All values below are estimates from a machine-learned model of what the named method would give, not calculations or measurements. Some random noise has been added.

As for an interface between CoSi (FeSi type) and Ge(111) containing an interstitial Mn atom (remark: an idealized interface), the interfacial segregation energy (energy at the preferred interface site, taking the semiconductor interior as zero) with estimated r2SCAN comes out at -3.01 eV.
Going by estimated r2SCAN, the minimum segregation energy (interface minus semiconductor interior, at the most favourable site) for substitutional As at the SiGe(001) face beneath a layer of VGe2 (remark: an idealized interface) should be -0.9 eV.
With the estimated r2SCAN functional, the segregation energy (best interface site versus semiconductor bulk, negative values favour pile-up) for an interface between Ru2Si (Co2Si type) and Ge(111) containing N on the Ge sublattice (remark: an idealized interface) works out to -2.2 eV.
Estimated r2SCAN predicts the solute segregation energy (energy with the dopant at its preferred interface site less that with it in the semiconductor) for substitutional P on the Si site at the plane of contact between ScAg and Si(110) (remark: an idealized interface) to be -1.54 eV.
For the segregation energy (minimum dopant energy over interface sites minus its energy within the semiconductor) for an interface between amorphous Lu2O3 and Ge(001) containing one H atom in an interstitial position (remark: an idealized interface; a learned potential made the glass), the estimated r2SCAN value is -0.4 eV.
The dopant segregation energy obtained with estimated r2SCAN for the As_Si substitutional defect at the interface of Si(110) with an overlayer of Be (remark: an idealized interface) is about -1.1 eV.
System: substitutional Be at the interface that Ge(001) forms with Pd (fcc) (remark: an idealized interface); functional: estimated r2SCAN; segregation energy (energy change on moving the dopant from inside the semiconductor to its most stable interface site): -1.0 eV.
Evaluating the bulk-to-interface transfer energy (dopant energy at the best interface site minus that in the semiconductor) for the TiPt8/SiGe(110) heterointerface hosting In on a host lattice site (remark: an idealized interface) with estimated r2SCAN gives -1.5 eV.
The estimated r2SCAN number for the bulk-to-interface segregation energy of the NiSi (MnP type)/SiGe(110) heterointerface hosting a single Hf interstitial (remark: an idealized interface) is -3.2 eV.
Our estimated r2SCAN estimate of the solute segregation energy (energy with the dopant at its preferred interface site less that with it in the semiconductor) for the Nb interstitial at the interface that Si(001) forms with amorphous Zr0.7La0.3O1.85 (remark: an idealized interface; a learned potential made the glass) is 0.10 eV.
Q: What is the estimated r2SCAN segregation energy (minimum dopant energy over interface sites minus its energy within the semiconductor) for the Zn/Si(001) interface with a single Nb interstitial (remark: an idealized interface)? A: -0.8 eV.
We consider the C interstitial at the interface of Si(110) with an overlayer of YB12 (remark: an idealized interface), for which the estimated r2SCAN segregation energy (dopant energy at the best interface site minus that inside the semiconductor) is about -2.1 eV.
